ML estimates.

Within ML-r2SCAN, Y3Tl3Cd5HgTe12 (Cmcm) (remark: without LO-TO splitting) is found to have a highest optical phonon frequency at Γ of 184 1/cm.
Within ML-HSE06, the (010) face of Sr5Mn2N6 (C2/c, No. 15) (from the bulk band edges) is found to have an ionization potential of 2.56 eV.
a-Zr74Ca18Y5P3 (at.%) was studied in ML-r2SCAN (remark: a learned potential made the glass), where its formation energy per atom equals 0.12 eV/atom.
Within ML-HSE06 + SOC, the InAs0.875Sb0.125/MgSe0.25Te0.75 heterojunction on GaSb(001) (remark: this method failed a lab check) is found to have a valence band lineup (InAs0.875Sb0.125 measured from MgSe0.25Te0.75) of 0.91 eV.
Within ML-HSE06, on the structure from r2SCAN+rVV10, Si7Ag16SnAs16 (Ima2, No. 46) is found to have a HSE06 electronic dielectric constant of 12.9.
Within ML-r2SCAN, glassy (GeO2)0.51(ZnO)0.31(SnO2)0.18 (remark: a learned potential made the glass) is found to have a static relative permittivity εr of 10.6.
glassy Zn26Si53Sb8S13 (at.%) was studied in ML-r2SCAN (remark: a learned potential made the glass), where its static relative permittivity εr equals 15.8.
Within ML-r2SCAN, the (0001) face of PtSnGe (R-3m, No. 166) is found to have an O adsorption energy (r2SCAN) of 1.00 eV.
Within ML-r2SCAN+rVV10 with HSE06 band edges, a film of Bi (0001) on Si2N2O (110) is found to have an n-type Schottky barrier height of 4.19 eV.
glassy (Y2O3)0.28(HfO2)0.485(Bi2O3)0.235 was studied in ML-r2SCAN+rVV10 (remark: a learned potential made the glass), where its elastic modulus (E) equals 91 GPa.
Sc2TeS2 (R-3m, No. 166) was studied in ML-HSEsol (remark: without LO-TO splitting), where its highest optical phonon frequency at Γ equals 347 1/cm.
Sn4As3 deposited on BP (001) was studied in ML-r2SCAN with HSE06 band edges (remark: this method failed a lab check), where its n-type Schottky barrier height equals 1.00 eV.
Within ML-r2SCAN+rVV10, amorphous S75Pb25 oxide (remark: a learned potential made the glass) is found to have a formation energy per atom of -1.72 eV/atom.
the AgSbO3/NaSbO3 heterojunction on Ca0.5Pb0.5Sn0.5Ti0.5O3(001) was studied in an ML model of a dielectric-dependent hybrid + SOC (remark: this method failed a lab check), where its conduction band lineup (NaSbO3 measured from AgSbO3) equals 0.78 eV.
Within ML-r2SCAN, Pt alloyed with Tl (T = 800 K) is found to have a Gibbs energy of GB segregation of -0.42 eV.
Within ML-r2SCAN+U and HSE06, PVO3 (R-3) is found to have a low-frequency dielectric constant of 6.7.
Within an ML model of the study of adsorption in HSE06+D4 (starting from r2SCAN's structures), the (114) surface of NiPt5Cu6 (Immm) is found to have an energy of adsorption of hydrogen from D4-corrected HSE06 of -0.82 eV.
Within ML-r2SCAN, the (001) face of Sc8ZnGa4Ni2Pt (I4mm, No. 107) is found to have a workfunction of 3.79 eV.
Within ML-r2SCAN and r2SCAN+rVV10, SrCaCdSb2 (Cmc2_1, No. 36) is found to have a low-frequency dielectric constant of 17.7.
the β-Al0.75Ga1.25O3/β-Al0.5In0.25Ga1.25O3 heterojunction on β-Al0.25In0.25Ga1.5O3(010) was studied in an ML model of a dielectric-dependent hybrid + SOC (remark: this method failed a lab check), where its conduction band lineup (β-Al0.5In0.25Ga1.25O3 measured from β-Al0.75Ga1.25O3) equals -0.51 eV.
Au5S3 (Amm2, No. 38) was studied in ML-r2SCAN+rVV10, where its estimated band-gap energy equals 0.00 eV.
Within ML-r2SCAN+rVV10, Mg3ZnCd16S20 (Amm2, No. 38) is found to have an isotropic average of the lattice thermal conductivity tensor at 300 K without isotopic disorder (phonon Boltzmann equation, r2SCAN meta-GGA) of 5.6 W/m·K.
a tetragonal Sn (110) contact on rhombohedral ZnSnO3 (11-20) was studied in ML-r2SCAN+rVV10 with HSE06 band edges (remark: this method failed a lab check), where its n-type Schottky barrier height equals -0.08 eV.
Within ML-r2SCAN+rVV10, glassy (ZrO2)0.615(HfO2)0.268(Al2O3)0.117 (remark: a learned potential made the glass) is found to have a formation energy per atom of -3.60 eV/atom.
The (10-10) face of Ce3CuSnS7 (P6_3, No. 173) was studied in ML-r2SCAN, where its surface energy per unit area equals 0.59 J m-2.
Within ML-r2SCAN, Pd8Al11 (P3m1, No. 156) is found to have a bulk modulus K of 144 GPa.
Within ML-r2SCAN+rVV10 with HSE06 band edges, a cubic Ir (110) contact on orthorhombic Ag2SO4 (111) (remark: this method failed a lab check) is found to have an n-type Schottky barrier height of 1.28 eV.
Within ML-r2SCAN, Cs2Te2WO6F6 (Cm, No. 8) (T/K = 300) is found to have a monoisotopic lattice thermal conductivity of 0.72 W/m·K.
Ba2CoNiRu2O12 (C2/m, No. 12) was studied in ML-r2SCAN, where its bulk modulus K equals 89 GPa.
Within ML-r2SCAN, Pt2Te3 on Cd2SeTe(110) is found to have an interfacial energy γ of 0.62 J m-2.
Within ML-r2SCAN+rVV10, PbY2As2Se8 (Cc, No. 9) is found to have a low-frequency dielectric constant of 19.5.
Within ML-r2SCAN, Mg15Zr7In2Au2 (R3) is found to have an unscreened plasma frequency of 2.08 eV.